Neither calculated nor measured, every value below is a machine-learned model's estimate of what the named method would find. Some random noise has been added.

Within ML-estimated HSE06, the binding energy (separated minus paired, all defects neutral) for the nearest-neighbour configuration of O occupying one N site and the B-on-Al substitution in wurtzite AlN comes to 1.91 eV.
Density functional theory with ML-estimated r2SCAN puts the solute segregation energy (energy with the dopant at its preferred interface site less that with it in the semiconductor) for the amorphous Y0.6B0.4O1.5/Si(001) heterointerface hosting interstitial Zn (remark: an idealized interface; a learned potential made the glass) at -0.9 eV.
For substitutional C at the interface that Ge(110) forms with VGe2 (remark: an idealized interface), the interface segregation energy (referenced to the dopant inside the semiconductor, negative if the best interface site attracts it) at the ML-estimated r2SCAN level of theory is about -0.7 eV.
Question: For an interface between ScSi (CrB type) and Ge(110) containing As on the Ge sublattice (remark: an idealized interface), what is the best-site segregation energy (interface minus semiconductor interior) in ML-estimated r2SCAN? Answer: -1.7 eV.
